Predictions of a model fitted to DFT for known or invented materials

[ML-r²SCAN+rVV10] Al7CsN6O2 in I-4m2, No. 119: formation energy = -1.90 eV per atom
[ML-r²SCAN+rVV10] Na(110) deposited on LaScO3(010) (orthorhombic perovskite type) (remark: this method failed a lab check): work of separation = 1.36 J/m²